Learned estimates of DFT results for possibly hypothetical materials (not first-principles results).

Calculations on Be vacancy in Cd3BeSe4 [I-42m] with ML-HSE06 (remark: further charges may be stable) yield a transition level above valence band (0/-1) of 0.81 eV. Calculations on an arsenic-on-fluorine antisite defect in BaMgAg3AsF10 [Cm] with ML-HSE06 (remark: further charges may be stable) yield a transition level above valence band (0/-1) of 2.06 eV. Calculations on interstitial Co in Hf2CdCo2Ag4O10 [Pm] with ML-r2SCAN with HSE06 band edges (remark: further charges may be stable) yield a transition level above valence band (0/-1) of 2.24 eV. With ML-r2SCAN+rVV10 with HSE06 band edges, we obtain for Te vacancy in CdBeTe2 [P212121] (remark: further charges may be stable) a transition level above valence band (0/-1) of 1.75 eV.